Crystal & Space group & Case & Method & Remark & Result \\
\hline
trigonal Mg₄Ta₂O₉(0001)/monoclinic MnPS₃(001) interface & - & - & ML-r2SCAN+rVV10 with HSE06 band edges & - & valence offset (film less substrate) 0.75 eV \\
La₃SbN & Cmmm, no. 65 & - & ML-GGA-PBEsol & - & resistivity at 300 K 82 μΩ cm \\
MAX-phase V₂GaC(0001) on cubic Ge(100), fit 2 & - & - & ML-r2SCAN+rVV10 & this method failed a lab check & work of separation 3.44 J/m² \\
CdI2-type PdTe₂(0001)/rock-salt PbPo(100) interface & - & - & ML-r2SCAN+rVV10 with HSE06 band edges & this method failed a lab check & electron barrier 0.04 eV \\
Ag3LaBi2 & P-3m1 & - & ML-r2SCAN+rVV10, quasi-harmonic to first order & - & mean linear thermal expansion at 300 K by r2SCAN 19.9 10⁻⁶/K \\
junction between AlN and InGaN (37.5% In) on ZnO(0001) & - & - & ML-HSE06 + SOC & this method failed a lab check & electron barrier from the first layer into the second -1.58 eV \\
VRh₃/AlGaSb₂(001) stack & - & - & ML-r2SCAN with HSE06 band edges & this method failed a lab check & electron barrier 0.61 eV \\
C12H20Cl8N2Co3O2 & P-1 & - & ML-r2SCAN+rVV10 & - & electron effective mass 33 m_e \\
1L-BiOBr supported on graphite & - & - & ML-r2SCAN+rVV10 with HSE06 band edges & this method failed a lab check & electron barrier -0.17 eV \\
Mg₈Hg₄Zn₃BeS₁₆ (1110) surface & I4̄m2, no. 119 & - & ML-RPBE & - & adsorption energy of N by RPBE 1.77 eV \\
WC/Si(110) stack, with Hf segregation & - & - & ML-r²SCAN & - & interface energy 1.52 J/m² \\
Ca₂RuO₄ (calcium ruthenium oxide) & Pbam, no. 55 & (130) surface plane & ML-r2SCAN+rVV10 & - & ionization potential 3.44 eV \\
CH₆MnN₁₀ & C2/c, no. 15 & - & ML-r2SCAN+rVV10 & - & formation energy 0.04 eV/atom \\
amorphous Ga0.9Al0.1O1.09N0.27 on GaAs & - & - & ML-r2SCAN with hybrid band edges & a learned potential made the glass; this method failed a lab check & electron barrier -0.08 eV \\
KPbPS₄ & C2/c, no. 15 & - & ML-r²SCAN & - & electronic permittivity 5.05 \\
In0.0625Ga0.9375As0.6875P0.3125/Hg0.3125Zn0.6875S0.125Se0.875 on GaAs(001) & - & - & ML-HSE06 + SOC & this method failed a lab check & electron barrier from the first layer into the second -0.61 eV \\
ordered Cd₀.₅Hg₀.₅S & Pmc2₁, no. 26 & - & ML-r²SCAN & - & static dielectric constant 13.7 \\
Rb₂NaLu₂GaCl₆F₆ & Cmcm, no. 63 & - & ML-r2SCANh & - & static dielectric constant 7.0 \\
two-layer NaW₂O₂Br₆ slab & - & - & ML-r2SCAN+rVV10 & this method failed a lab check & work of separation 0.242 J/m² \\
amorphous Ga19Si24S28Sb29 & - & - & ML-r2SCAN+rVV10 & a learned potential made the glass & formation energy -0.20 eV/atom \\
intermetallic Al₃Bi₃Pd₂₁Rh & P4mm, no. 99 & - & ML-r²SCAN & - & estimated band gap 0.00 eV \\
CdGeAs₂ & I4̄2d, no. 122 & Hᵢ & an ML model of the study of a defect (r2SCAN, against HSE06's band edges) & further charges may be stable & defect's formation energy in mid-gap, under the growth that favours it 1.31 eV \\
amorphous Ta77Ti18La5 oxide & - & - & ML-r²SCAN & a learned potential made the glass & static dielectric constant 20.8 \\
Tc in Ru at 450 K & - & - & ML-r²SCAN & - & free energy of segregation to grain boundaries -0.09 eV \\
Re(0001)/Nb₂C(011̄1) stack & - & - & ML-r2SCAN+rVV10 & this method failed a lab check & work of separation 4.60 J/m² \\
junction between InGaAs (6.25% In) and GaAs on InP(001) & - & - & ML-HSE06 + SOC & this method failed a lab check & electron barrier from the first layer into the second 0.07 eV \\
C₁₆H₁₇ClAu₂O₃ & P1̄, no. 2 & - & ML-r2SCAN+rVV10 & - & hole mass 6.2 m_e \\
Ca₃ZnSe₄ (calcium zinc selenide) & Im3̄, no. 204 & (310) surface plane & ML-r2SCAN+rVV10 & - & ionization potential 4.98 eV \\
NiH₃IO₆·6H₂O & Pc, no. 7 & Te_I & ML-r2SCAN+rVV10 with HSE06 band edges & further charges may be stable & transition level above valence band (0/-1) 3.36 eV \\
rhombohedral PdCoO₂(011̄2)/tetragonal BaWO₄(001) interface & - & - & ML-r2SCAN+rVV10 with HSE06 band edges & this method failed a lab check & electron barrier 2.47 eV \\
Al₂O₃ (aluminum oxide) & R3̄c, no. 167 & C_Al & ML-HSE & further charges may be stable & transition level above valence band (0/-1) 5.39 eV \\
melt-quenched amorphous Zr₃₈Al₂₅Se₃₇ & - & - & ML-r2SCAN+rVV10 & a learned potential made the glass & Young's modulus 83 GPa \\